{"compound": "MgBa2CeSe", "space_group": "P63/m", "method": "ML-DD-r2SCANH with spin-orbit coupling", "estimated band gap Eg [eV]": 0.3}
{"compound": "Ga2Ge7", "space_group": "Pmma", "method": "ML-HSE06", "estimated band gap Eg [eV]": 0.1}
{"compound": "Rb2PbO2", "space_group": "P-1", "method": "ML-DD-r2SCANH with spin-orbit coupling", "estimated band gap Eg [eV]": 3.8}
{"compound": "TcGaSi", "space_group": "I4/mmm", "method": "ML-HSE06", "estimated band gap Eg [eV]": 0.1}
{"compound": "MnGeS4", "space_group": "P2/m", "method": "ML-HSE06", "estimated band gap Eg [eV]": 0.8}
{"compound": "KCr2Pd6", "space_group": "P-31m", "method": "ML-HSE06", "estimated band gap Eg [eV]": 0.0}
{"compound": "Zn2Sn2AsBi3", "space_group": "Pmn21", "method": "ML-HSE06 with spin-orbit coupling", "estimated band gap Eg [eV]": 0.0}
{"compound": "K3TaF8", "space_group": "P63mc", "method": "ML-HSE06", "estimated band gap Eg [eV]": 6.1}
{"compound": "Cs3Bi(PO4)2", "space_group": "P42nm", "method": "ML-GW (G0W0@HSE06)", "estimated band gap Eg [eV]": 6.2}
{"compound": "Ca2Mg(CO3)3", "space_group": "P42/nbc", "method": "ML-GW (G0W0@r2SCAN)", "estimated band gap Eg [eV]": 8.7}
{"compound": "TbCoSn2", "space_group": "P21/m", "method": "ML-HSE06", "remark": "4f levels left out", "estimated band gap Eg [eV]": 0.0}
{"compound": "MgZn7In3P5Se12", "space_group": "C2/c", "method": "ML-HSE06", "estimated band gap Eg [eV]": 1.7}
{"compound": "Sr2Zn6B6Pb3O22", "space_group": "I4/mmm", "method": "ML-HSE06", "estimated band gap Eg [eV]": 1.4}
{"compound": "GeS", "space_group": "Pnma", "method": "ML-HSE06", "estimated band gap Eg [eV]": 1.6}
{"compound": "K2Mg2Si2O7", "space_group": "P-31m", "method": "ML-GW (G0W0@HSE06)", "estimated band gap Eg [eV]": 9.0}
{"compound": "CoAl5(BO3)6", "space_group": "P-3", "method": "an ML model of an optimally tuned hybrid", "estimated band gap Eg [eV]": 5.6}
{"compound": "BaCdOS", "space_group": "Cmcm", "method": "an ML model of an optimally tuned hybrid", "estimated band gap Eg [eV]": 3.3}
{"compound": "PdPt6Sn", "space_group": "Amm2", "method": "ML-HSE06", "estimated band gap Eg [eV]": 0.0}
{"compound": "Ba2TaN3", "space_group": "Cmc21", "method": "ML-HSE06", "estimated band gap Eg [eV]": 3.0}
{"compound": "CsNa2Cd2F7", "space_group": "I4/mmm", "method": "ML-DD-RSH-CAM", "estimated band gap Eg [eV]": 9.0}
{"compound": "Rb4CoS4", "space_group": "P-1", "method": "ML-HSE06", "estimated band gap Eg [eV]": 1.9}
{"compound": "MgCr6Sn", "space_group": "Cmcm", "method": "ML-HSE06", "estimated band gap Eg [eV]": 0.0}
{"compound": "TiCu4GeO10", "space_group": "Immm", "method": "ML-HSE06", "estimated band gap Eg [eV]": 1.6}
{"compound": "RaGeO3", "space_group": "Pnma", "method": "ML-HSE06", "estimated band gap Eg [eV]": 4.8}